Machine-learning estimates, not calculations

Q: What does ML-HSE06 give for one Ta atom in place of a host Ga atom adjacent to the Zn-on-Ga substitution in β-Ga2O3?
A: The fixed-charge binding energy for Ta_Ga(+2) + Zn_Ga(0) → Ta_Ga–Zn_Ga(+2) is 0.33 eV.